Rough figures, taken from calculations and perturbed at random

3C-SiC, complex of oxygen incorporated on the carbon sublattice and a silicon vacancy by approximate HSE06 (remark: v_Si can rearrange into a lower defect) => binding energy (positive if they attract) (O_C(+1) + v_Si(-1) → O_C–v_Si(0)) 3.77 eV